Estimates, from a fitted model

# ML-estimated Debye θ [K]; ML-estimated shear modulus [GPa]; ML-estimated formation enthalpy [eV/atom]
CuAs2: 300, 40.3, -0.07
CdNi3B: 370, 69, -0.21
K$_{2}$GeCd: 170, 8.9, -0.20
SiNiMo: 510, 111, -0.51
CoBiS: 290, 52, -0.31
Na2Ge5: 260, 18.1, -0.09
NaAl$_{0.99}$Ga$_{0.01}$Si: 380, 22.8, -0.19
SrAl$_{3}$: 360, 32.6, -0.26
Rh0.36Ir0.64Si: 340, 101, -0.76
MnSbS: 270, 31.4, -0.56
Y$_{5}$Rh$_{2}$: 200, 16.4, -0.59
HgP3 (R32): 220, 23.8, -0.01
Al$_{2}$Au$_{0.28}$Pt$_{0.72}$: 300, 44.4, -0.74
NiSnAu$_{2}$: 160, 24.9, -0.12
Ir$_{0.336}$Rh$_{0.504}$Ru$_{0.06}$Os$_{0.1}$: 430, 176, 0.01
TaNbCr$_{4}$Re$_{3}$O$_{15}$: 500, 101, -2.22
HfRhSb: 300, 69, -1.03
ScGeTe$_{3}$: 190, 17.2, -0.75
Ga20Si4Te (I4/m): 280, 31.5, -0.10
Sr$_{2}$SO (#129): 310, 36.8, -2.73
SmPSi2: 420, 59, -0.82
Cr$_{3}$GaC$_{2}$ (#194): 580, 105, -0.16
Sr$_{3}$Ga$_{4}$O$_{9}$: 380, 40.4, -2.67
V₅ZnB₂: 620, 130, -0.48
LaRhSn5: 230, 33.3, -0.57
CeGa$_{7}$Pd$_{2}$: 270, 39.3, -0.56
Ca$_{0.78}$Ce$_{0.22}$Pd$_{3}$P: 240, 44.1, -0.89
RbRe$_{2}$O$_{6}$: 330, 77, -1.80
EuCo$_{2}$C$_{2}$ (#139): 360, 71, -0.24
CuIr2Te3.94S0.06: 160, 25.2, -0.28
Cu$_{2}$FeReO$_{6}$: 300, 30.0, -1.34
HoRuGe3: 290, 49.1, -0.61